Surrogate-model predictions

{"formula": "rock-salt MgO", "case": "C_Mg-K_Mg associate", "xc": "estimated HSE", "remark": "shallow levels aren't counted", "trap level E_t − E_v (2+/3+) [eV]": 0.11}
{"formula": "baddeleyite-type HfO2", "case": "Sc_Hf-Si_Hf associate", "xc": "estimated HSE", "remark": "shallow levels aren't counted", "trap level E_t − E_v (+/2+) [eV]": 0.26}
{"formula": "beta-Ga2O3", "sg": "C2/m", "case": "As on O's site next to S on O's site", "xc": "ML-estimated HSE", "remark": "shallow levels aren't counted", "acceptor ionization energy (−/0) [eV]": 2.86}
{"formula": "bixbyite In2O3", "sg": "Ia-3", "case": "Fe on In's site next to P on In's site", "xc": "ML-predicted HSE", "remark": "shallow levels aren't counted", "trap level E_t − E_v (2+/3+) [eV]": 0.2}
{"formula": "diamond-cubic Ge", "sg": "Fd-3m", "case": "Sn on Ge's site next to interstitial vanadium (V, which isn't a vacancy)", "xc": "ML-predicted HSE", "remark": "shallow levels aren't counted", "trap level E_t − E_v (+/2+) [eV]": 0.25}
{"formula": "sinoite (Si2N2O)", "case": "B_Si-F_i associate", "xc": "ML-HSE", "remark": "shallow levels aren't counted", "acceptor ionization energy (−/0) [eV]": 2.19}
{"formula": "rutile TiO2", "sg": "P42/mnm", "case": "interstitial H next to interstitial Li", "xc": "surrogate HSE", "remark": "shallow levels aren't counted", "trap level E_t − E_v (+/2+) [eV]": 3.23}
{"formula": "alpha-quartz GeO2", "sg": "P3121", "case": "Al_Ge-Na_Ge associate", "xc": "ML-predicted HSE", "remark": "shallow levels aren't counted", "trap level E_t − E_v (2−/−) [eV]": 2.6}